Surrogate-model predictions

[ML-estimated r2SCAN+rVV10] C (0001) (P6_3/mmc)/ScB2 (11-20) (P6/mmm) interface: work of separation = 0.75 J/m²
[ML-estimated r2SCAN+rVV10] Cr3Si (111) (Pm-3n)/PbTe (100) (Fm-3m) interface (remark: this method failed a lab check: work of separation): work of separation = 2.29 J/m²
[ML-estimated r2SCAN+rVV10] Ni2Si (101) (Pnma)/BaF2 (111) (Fm-3m) interface (remark: this method failed a lab check: work of separation): work of separation = 0.68 J/m²
[ML-estimated r2SCAN+rVV10] Pna21 ZnCl2(110) on Pnma YCuS2(100): work of separation = 0.68 J/m²